Estimated by a model fitted to DFT

crystal	symmetry	case	method	remark	thermodynamic charge transition level (+2/+1) from the valence band [eV]
4H-SiC	P63mc	Te replacing a Si atom next to interstitial Ni	ML-estimated HSE06	shallow levels aren't counted	1.74